| Compound | Symmetry | System | Method | Surface energy [J/m²] |
|---|---|---|---|---|
| Cd3Ag2Os2RuAu | Amm2 | (100) surface | ML-r2SCAN+rVV10 | 1.14 |
| Ag₂₃PbRaO₄(PO₄)₇ (1 0 1) | P1, #1 | - | ML-DFT (r2SCAN) | 0.45 |
| Ta₂CuP (1 0 1) | P2₁/m, #11 | - | ML-r2SCAN+rVV10 | 2.57 |
| PbGeSe2 | P21/m | (100) surface | ML-r2SCAN+rVV10 | 0.29 |